Machine-learning estimates, not calculations

Q: What does ML-estimated r2SCAN+rVV10 give for orthorhombic MoP2 (010) covered by cubic FeRh (100)?
A: The work of interfacial separation is 3.4 J/m².

Task: estimate the ML-estimated r2SCAN+rVV10 result for P42/mnm IrO2(110) on P6/mmm LaGa2(0001).
Answer: work of interfacial separation 4.38 J/m²

Task: estimate the ML-estimated r2SCAN+rVV10 result for the MgTiO3 (10−14) (ilmenite type)/Ta (110) interface (remark: this method failed a lab check: a work of adhesion's change between two substrates).
Answer: work of separation (WoS) 1.98 J/m²

Q: What does ML-estimated r2SCAN+rVV10 give for orthorhombic Co2Si (100) covered by tetragonal ZrSiS (001)?
A: The work of interfacial separation is 2.48 J/m².

Q: What does ML-estimated r2SCAN+rVV10 give for hexagonal ZrNi3 (0001) covered by cubic Ni (111)?
A: The work of interfacial separation is 4.29 J/m².

Task: estimate the ML-estimated r2SCAN+rVV10 result for cubic LaSn3 (111) covered by hexagonal Ti2AlC (0001).
Answer: work of interfacial separation 3.05 J/m²

Q: What does ML-estimated r2SCAN+rVV10 give for orthorhombic YGe3 (010) covered by tetragonal Y2BiO2 (103)?
A: The work of interfacial separation is 1.55 J/m².

Q: What does ML-estimated r2SCAN+rVV10 give for monoclinic Bi2Ti4O11 (20-1) covered by trigonal PtSe2 (0001) (remark: this method failed a lab check: work of separation)?
A: The work of interfacial separation is 0.28 J/m².

Task: estimate the ML-estimated r2SCAN+rVV10 result for I4/mcm Hf2Si(001) on P63/mmc Nb2GaC(10-10).
Answer: work of interfacial separation 3.16 J/m²

Q: What does ML-estimated r2SCAN+rVV10 give for cubic Al (110) covered by tetragonal MoO2 (100)?
A: The work of interfacial separation is 1.83 J/m².

Task: estimate the ML-estimated r2SCAN+rVV10 result for rhombohedral Al2O3 (01-12) covered by cubic Mo3Si (110) (remark: this method failed a lab check: work of separation).
Answer: work of interfacial separation 1.99 J/m²

Task: estimate the ML-estimated r2SCAN+rVV10 result for monoclinic SrBiO3 (011) covered by hexagonal Ti (0001) (remark: this method failed a lab check: work of separation).
Answer: work of interfacial separation 5.7 J/m²

Task: estimate the ML-estimated r2SCAN+rVV10 result for R-3m RbDyS2(10-11) on Pnma SrCaSi(101).
Answer: work of interfacial separation 0.97 J/m²

Q: What does ML-estimated r2SCAN+rVV10 give for monoclinic TaSb2 (001) covered by cubic Mo (110)?
A: The work of interfacial separation is 4.26 J/m².

Task: estimate the ML-estimated r2SCAN+rVV10 result for orthorhombic RuB2 (110) covered by tetragonal FePt (001).
Answer: work of interfacial separation 4.6 J/m²

Task: estimate the ML-estimated r2SCAN+rVV10 result for orthorhombic Bi2TeO5 (100) covered by tetragonal YSi2 (001) (remark: this method failed a lab check: work of separation).
Answer: work of interfacial separation 0.75 J/m²